Properties predicted by machine learning for real and hypothetical materials.

amorphous Hf47Sr22Ni17Al14 oxide by ML-r2SCAN with HSE06's shift (remark: a learned potential made the glass; this method failed a lab check) -> predicted optical band gap E_g from the Tauc plot 4.91 eV
Cs2LaYFeS5 in R-3m by ML-r²SCAN -> E_form -1.82 eV per atom
W2FeB6 in P63/mmc, (0001) surface by ML-r²SCAN -> electron work function 4.35 eV
Sc4Te9As4S3 in No. 7 by ML-HSE06 -> predicted E_gap 0.75 eV